Note: every value here is a machine-learned estimate of the named method's result; none was calculated or measured. Some random noise has been added.

The predicted segregation energy (energy change on moving the dopant from inside the semiconductor to its most stable interface site) for substitutional Be at the interface of ReSi (relaxed from COD 4124670) on SiGe(001) (remark: an idealized interface), using ML-r2SCAN, is -0.9 eV.
As for the H interstitial at the plane of contact between HfIr3 and Si(111) (remark: an idealized interface), the dopant segregation energy (positive if the dopant prefers the semiconductor interior to every interface site) with ML-r2SCAN comes out at -1.26 eV.
Modelling one Al atom in an interstitial position at the interface between ZrSi2 and SiGe(001) (remark: an idealized interface) with ML-r2SCAN, one finds that the segregation energy per atom (most stable interface position minus a position inside the semiconductor) is about -2.18 eV.
According to ML-r2SCAN, the bulk-to-interface transfer energy (dopant energy at the best interface site minus that in the semiconductor) for one Li atom in an interstitial position at the IrO2/Si(110) interface (remark: an idealized interface) equals about -1.4 eV.
We consider the Nb3Au2/SiGe(110) interface with substitutional B on the Si site (remark: an idealized interface), for which the ML-r2SCAN interface segregation energy is -1.3 eV.
ML-r2SCAN predicts the segregation energy (negative when the best interface site is more stable than a site inside the semiconductor) for a single Mg atom replacing Si where Yb (fcc) meets Si(111) (remark: an idealized interface) to be -1.5 eV.
Note that the ML-r2SCAN interfacial segregation energy (energy at the preferred interface site, taking the semiconductor interior as zero) for Ga at a site normally held by Si at the interface of Si(001) with an overlayer of amorphous Zr0.9Al0.1O1.95 (remark: an idealized interface; a learned potential made the glass) is 0.36 eV.
The ML-r2SCAN value of the energy of segregation (dopant at the optimal interface site minus dopant in the semiconductor) for Mo at an interstitial site placed at the WSi2-on-Si(001) interface (remark: an idealized interface) is -2.34 eV.
ML-r2SCAN puts the interfacial dopant segregation energy for the ScPd3/Si(111) interface with Al occupying one Si site (remark: an idealized interface) at -1.49 eV.
For B at a site normally held by Si sitting between the YTe (relaxed from COD 9008769) film and the SiGe(110) surface (remark: an idealized interface), the dopant segregation energy (best interface site relative to the semiconductor interior, negative if the interface is preferred) expected from ML-r2SCAN is -0.3 eV.
For a substitutional Ga atom at the RhSi/Ge(110) interface (remark: an idealized interface), ML-r2SCAN gives the segregation energy (final minus initial energy as the dopant leaves the semiconductor interior for the best interface site) as -0.8 eV.
What does ML-r2SCAN give for the segregation energy per atom (most stable interface position minus a position inside the semiconductor) of a single Al interstitial at the Si(001) face beneath a layer of YGa2 (relaxed from COD 1523117) (remark: an idealized interface)? -2.34 eV.
